Values estimated by a neural network for possibly hypothetical materials (not simulated directly):

We ran ML-r²SCAN with HSE06 band edges on a LaSe/GaN(10-10) Schottky contact (remark: this method failed a lab check) and found that its hole barrier is 2.25 eV. We ran ML-r²SCAN on Cu6VNbSe8 in F-43m, no. 216 and found that its largest shear thickness coupling k2 is 0.9 %.